Surrogate-model predictions

| formula | symmetry | system | method | result |
|---|---|---|---|---|
| 4H-silicon carbide | P6₃mc | nearest-neighbor Bi_{Si}–N_{Si} pair | estimated hybrid DFT (HSE06) | binding energy (positive if they attract) (Fermi level at the conduction band's bottom) 0.71 eV |
| zincblende zinc sulfide | - | nearest-neighbor C_{Zn}–Mg_{Zn} pair | estimated hybrid DFT (HSE06) | binding energy (positive if they attract) (C_Zn(0) + Mg_Zn(0) → C_Zn–Mg_Zn(0)) 0.32 eV |
| diamond cubic silicon | Fd3̄m | nearest-neighbor Cᵢ–Clᵢ pair | ML-estimated hybrid DFT (HSE06) | binding energy (positive if they attract) (C_i(0) + Cl_i(+1) → C_i–Cl_i(+1)) 1.6 eV |
| alpha-quartz germanium dioxide | P3₁21 | nearest-neighbor P_{Ge}–Se_{O} pair | ML-estimated hybrid DFT (HSE06) | binding energy (positive if they attract) (P_Ge(+1) + Se_O(+1) → P_Ge–Se_O(+2)) -0.85 eV |
| wurtzite gallium nitride | P6₃mc | nearest-neighbor Br_{N}–Nᵢ pair | estimated hybrid DFT (HSE06) | binding energy (positive if they attract) (between neutral defects) 1.37 eV |
| θ-alumina | C2/m | nearest-neighbor In_{Al}–Feᵢ pair | ML-estimated hybrid DFT (HSE06) | binding energy (positive if they attract) (In_Al(0) + Fe_i(+3) → In_Al–Fe_i(+3)) 0.02 eV |
| magnesium oxide | Fm3̄m | nearest-neighbor Ga_{Mg}–Sn_{Mg} pair | ML-predicted hybrid DFT (HSE06) | binding energy (positive if they attract) (Ga_Mg(+1) + Sn_Mg(+2) → Ga_Mg–Sn_Mg(+3)) -0.73 eV |
| zinc-blende AlAs | F-43m | Be on Al's site next to F on As's site | ML-hybrid DFT (HSE06) | binding energy (positive if they attract) (Fermi level at the conduction band's bottom) 0.06 eV |
| zinc-blende GaAs | F-43m | Cu on Ga's site next to Na on Ga's site | surrogate hybrid DFT (HSE06) | binding energy (positive if they attract) (Cu_Ga(0) + Na_Ga(0) → Cu_Ga–Na_Ga(0)) 0.52 eV |
| rutile titanium dioxide | - | nearest-neighbor Zr_{Ti}–Va_{O} pair | estimated hybrid DFT (HSE06) | binding energy (positive if they attract) (between neutral defects) -0.24 eV |
| BN | F-43m | interstitial Cu next to interstitial Na | ML-estimated hybrid DFT (HSE06) | binding energy (positive if they attract) (Cu_i(0) + Na_i(+1) → Cu_i–Na_i(+1)) 0.75 eV |
| Si2N2O | Cmc21 | Mg on Si's site next to Sb on Si's site | ML-hybrid DFT (HSE06) | binding energy (positive if they attract) (Mg_Si(-2) + Sb_Si(-1) → Mg_Si–Sb_Si(-3)) -0.81 eV |
| wurtzite ZnO | P63mc | Ga on Zn's site next to interstitial N | surrogate hybrid DFT (HSE06) | binding energy (positive if they attract) (between neutral defects) 1.6 eV |
| baddeleyite (zirconia) | - | nearest-neighbor As_{Zr}–Clᵢ pair | surrogate hybrid DFT (HSE06) | binding energy (positive if they attract) (As_Zr(+1) + Cl_i(+1) → As_Zr–Cl_i(+2)) 0.37 eV |
| CuAu-I ordered InGaAs2 | P-4m2 | W on Ga's site next to interstitial Li, an ordered alloy | ML-predicted hybrid DFT (HSE06) | binding energy (positive if they attract) (between neutral defects) -0.13 eV |
| α-quartz silica | - | nearest-neighbor Al_{Si}–N_{O} pair | surrogate hybrid DFT (HSE06) | binding energy (positive if they attract) (between neutral defects) 1.55 eV |
| o-hafnium oxide | Pca2₁ | nearest-neighbor Na_{Hf}–Sn_{Hf} pair | ML-estimated hybrid DFT (HSE06) | binding energy (positive if they attract) (Na_Hf(-3) + Sn_Hf(0) → Na_Hf–Sn_Hf(-3)) 0.2 eV |
| zincblende zinc telluride | - | nearest-neighbor Cl_{Te}–Li_{Zn} pair | surrogate hybrid DFT (HSE06) | binding energy (positive if they attract) (Cl_Te(-1) + Li_Zn(-1) → Cl_Te–Li_Zn(-2)) 0.2 eV |
| zircon-type hafnium silicate | - | nearest-neighbor Be_{Si}–Mnᵢ pair | surrogate hybrid DFT (HSE06) | binding energy (positive if they attract) (Be_Si(-2) + Mn_i(+3) → Be_Si–Mn_i(+1)) 4.12 eV |
| bixbyite indium oxide | Ia3̄ | nearest-neighbor Va_{In}–Va_{In} pair | ML-estimated hybrid DFT (HSE06) | binding energy (positive if they attract) (v_In(+1) + v_In(+1) → v_In–v_In(+2)) 1.19 eV |
| carbon | Fd3̄m | nearest-neighbor N_{C}–Kᵢ pair | surrogate hybrid DFT (HSE06) | binding energy (positive if they attract) (N_C(0) + K_i(+1) → N_C–K_i(+1)) 0.83 eV |
| β-Ga2O3 | C2/m | S on O's site next to interstitial Co | surrogate hybrid DFT (HSE06) | binding energy (positive if they attract) (S_O(0) + Co_i(+1) → S_O–Co_i(+1)) -0.05 eV |
| IGZO | P2/m | nearest-neighbor Sc_{Zn}–Hᵢ pair, modeled as an ordered alloy | ML-predicted hybrid DFT (HSE06) | binding energy (positive if they attract) (Fermi level at the valence band's top) -0.22 eV |
| 2H-tungsten disulfide | - | nearest-neighbor Zn_{W}–Cuᵢ pair | ML-predicted hybrid DFT (HSE06) | binding energy (positive if they attract) (Zn_W(-2) + Cu_i(+1) → Zn_W–Cu_i(-1)) 1.4 eV |
| β-silicon nitride | - | nearest-neighbor C_{Si}–C_{Si} pair | ML-predicted hybrid DFT (HSE06) | binding energy (positive if they attract) (C_Si(0) + C_Si(+1) → C_Si–C_Si(+1)) 1.36 eV |
| HZO | Pc | nearest-neighbor W_{Hf}–Zn_{Hf} pair, modeled as an ordered alloy | estimated hybrid DFT (HSE06) | binding energy (positive if they attract) (W_Hf(-3) + Zn_Hf(-2) → W_Hf–Zn_Hf(-5)) -0.54 eV |
| zincblende indium phosphide | F4̄3m | nearest-neighbor As_{In}–Sn_{In} pair | ML-predicted hybrid DFT (HSE06) | binding energy (positive if they attract) (As_In(+1) + Sn_In(+1) → As_In–Sn_In(+2)) -0.23 eV |
| cubic Sc2O3 | Ia-3 | In on Sc's site next to Zr on Sc's site | ML-estimated hybrid DFT (HSE06) | binding energy (positive if they attract) (In_Sc(-2) + Zr_Sc(-1) → In_Sc–Zr_Sc(-3)) -0.1 eV |
| 2H-molybdenum disulfide | P6₃/mmc | nearest-neighbor In_{Mo}–Nᵢ pair | ML-estimated hybrid DFT (HSE06) | binding energy (positive if they attract) (between neutral defects) 1.44 eV |
| wurtzite AlN | P63mc | interstitial O next to interstitial vanadium (V, which isn't a vacancy) | surrogate hybrid DFT (HSE06) | binding energy (positive if they attract) (between neutral defects) 3.91 eV |
| cubic gallium phosphide | - | nearest-neighbor Be_{Ga}–Sb_{Ga} pair | ML-predicted hybrid DFT (HSE06) | binding energy (positive if they attract) (Fermi level at the conduction band's bottom) 0.19 eV |
| zincblende SiGe | F4̄3m | nearest-neighbor Ga_{Si}–Sc_{Si} pair, modeled as an ordered alloy | surrogate hybrid DFT (HSE06) | binding energy (positive if they attract) (Ga_Si(-1) + Sc_Si(-1) + h⁺ → Ga_Si–Sc_Si(-1)) -0.07 eV |